a-Hf0.48Sr0.4Nb0.12O1.66
functional: ML-DFT (r2SCAN)
remark: a learned potential made the glass
static dielectric constant: 15.8

a-W0.76Ba0.24O2.52
functional: ML-DFT (r2SCAN)
remark: a learned potential made the glass
static dielectric constant: 10.5

amorphous Ti66S10Se24
functional: ML-DFT (r2SCAN)
remark: a learned potential made the glass
static dielectric constant: 17.2

a-Ge22S75Zn3
functional: ML-DFT (r2SCAN)
remark: a learned potential made the glass
static dielectric constant: 5.69

a-As21Ge22Hf40S17
functional: ML-DFT (r2SCAN)
remark: a learned potential made the glass
static dielectric constant: 19.2

a-S4Sb21Se75
functional: ML-DFT (r2SCAN)
remark: a learned potential made the glass
static dielectric constant: 17.1

a-Si0.76B0.15P0.09O1.97
functional: ML-DFT (r2SCAN)
remark: a learned potential made the glass
static dielectric constant: 3.78

a-ZrHfBaOxNy (Zr:Hf:Ba = 50:34:16, O:N = 90:10)
functional: ML-DFT (r2SCAN)
remark: a learned potential made the glass
static dielectric constant: 20.4

a-Al0.56Zn0.44O1.28
functional: ML-DFT (r2SCAN)
remark: a learned potential made the glass
static dielectric constant: 9.9

a-As26Ge23P12Te39
functional: ML-DFT (r2SCAN)
remark: a learned potential made the glass
static dielectric constant: 23.0

a-Zr0.5Si0.41Ti0.09O2
functional: ML-DFT (r2SCAN)
remark: a learned potential made the glass
static dielectric constant: 12.5

a-Ti0.61B0.27Nb0.12O1.925
functional: ML-DFT (r2SCAN)
remark: a learned potential made the glass
static dielectric constant: 20.0

a-Ta0.55La0.27Si0.18O2.14
functional: ML-DFT (r2SCAN)
remark: a learned potential made the glass
static dielectric constant: 16.5

a-SiZrOxNy (Si:Zr = 76:24, O:N = 84:16)
functional: ML-DFT (r2SCAN)
remark: a learned potential made the glass
static dielectric constant: 7.19

a-Zn0.58Ga0.31W0.11O1.375
functional: ML-DFT (r2SCAN)
remark: a learned potential made the glass
static dielectric constant: 13.0

a-Ba0.51Hf0.31Si0.18O1.49
functional: ML-DFT (r2SCAN)
remark: a learned potential made the glass
static dielectric constant: 13.7